Estimates, from a fitted model

For each compound: ML-estimated hardness [gigapascals]; ML-estimated bulk modulus K [GPa]
AlBe13 [Fm-3c], 10.0 114
Y7Te3 [P63mc], 2.23 57
F3Pb, 1.77 46.0
Li7MgSb3, 2.94 29.3
Cr1.37In0.9Ga0.1Sb0.55, 3.16 79
AsCl5, 0.64 7.6
MnPb2S4, 1.16 35.6
Hf0.4Nb0.6B [Pnma, no. 62], 21.5 239
O1.9091Sc0.2Zr0.8, 12.8 181
AlCo3, 3.14 170
Zn0.96Fe0.04S [P6_3mc, no. 186], 2.26 77
BaZrWC3, 12.2 128
Sb0.66Bi0.34, 0.439 38.6
CoGeS, 7.9 128
Ca2RbAlGe2, 3.01 35.4
WGaFe, 8.6 218
MnSiCu2, 4.29 125
Ta0.72V0.28C, 32.6 325
SrZn2Fe(PO4)3, 8.0 103
PdCoNiAg [Fm-3m], 1.87 154
TlGe2, 1.40 53
GdNiSe2 [Cmcm, no. 63], 2.45 72
Al5Sb3, 2.54 57
MnGe2, 4.69 93
Rb4Tl3Sc9S17, 2.56 54
Mo5P0.51B2.49, 19.4 293
Ag0.02Sb0.55P1.37Pt0.98, 13.0 202
LuRh3B0.75C0.25, 7.7 202
ZnIn2TeS3, 2.15 39.0
Ti2Pt, 6.4 187